Estimates from a network trained on simulations for known or invented materials (not calculations)

ML-r2SCAN+rVV10, quasi-harmonic to first order run on Be6Zn4TeSe9 (space group #66) finished: direction-averaged linear expansion coefficient α_L(300 K) computed with the r2SCAN functional = 7.5 10⁻⁶/K
ML-r2SCAN, quasi-harmonic to first order run on Ba5Sn2Pd3O15 (space group Ibca) finished: direction-averaged linear expansion coefficient α_L(300 K) computed with the r2SCAN functional = 10.0 10⁻⁶/K
ML-r2SCAN, quasi-harmonic to first order run on lanthanum platinum phosphide (LaPtP) (space group #194) finished: direction-averaged linear expansion coefficient α_L(300 K) computed with the r2SCAN functional = 9.7 10⁻⁶/K
ML-r2SCAN, quasi-harmonic to first order run on ZrV9GaCu4Ru21 (space group #47) finished: direction-averaged linear expansion coefficient α_L(300 K) computed with the r2SCAN functional = 7.9 10⁻⁶/K